crystal & space group & method & result \\
\hline
FeVF$_6$ & R-3, No. 148 & ML-HSE06 & high-frequency dielectric constant 2.7 \\
Bi$_6$IrO$_{12}$ & P-1, No. 2 & ML-r2SCAN & high-frequency dielectric constant ε$_∞$ (r2SCAN) 9 \\
Ca$_2$HfZrO$_6$ & P1, No. 1 & ML-HSE06 & high-frequency dielectric constant 3.8 \\
Eu2SiO3Cl2 & I4/m & ML-HSE06 & high-frequency dielectric constant 3.2 \\
Hf3SeS5 & Pmn21 & ML-r2SCAN & high-frequency dielectric constant ε$_∞$ (r2SCAN) 7.7 \\
sodium indate & P31c, No. 159 & ML-HSE06 & high-frequency dielectric constant 3.4 \\
FrK$_2$TbV$_2$O$_8$ & P-3m1, No. 164 & ML-HSE06 & high-frequency dielectric constant 3.1 \\
Mg$_2$Si$_2$Pt$_3$Cl$_2$O$_{11}$ & C2/m, No. 12 & ML-HSE06 & high-frequency dielectric constant 3.9 \\
Rb$_8$Pb$_3$HgCl$_{16}$ & C2/m, No. 12 & ML-r2SCAN & high-frequency dielectric constant ε$_∞$ (r2SCAN) 2.8 \\
VFe15P64 & C2 & ML-HSEsol & high-frequency dielectric constant 15 \\
MgSnTeO$_6$ & P321, No. 150 & ML-r2SCAN & high-frequency dielectric constant 3.6 \\
Ti$_3$SiO$_6$ & Pbcm, No. 57 & ML-HSE06 & high-frequency dielectric constant 5.8 \\